# Machine-learning estimates for possibly hypothetical materials (not first-principles results)

trigonal Te13H21NO2S2 in P3m1, trigonal
functional: ML-r²SCAN+rVV10
estimated direct band gap: 0.77 eV